Estimated by a model fitted to DFT

## film of cubic ZrRu(110) on rhombohedral Ni3C(10-14)
surrogate r2SCAN+rVV10 results
work of separation: 4.61 J/m²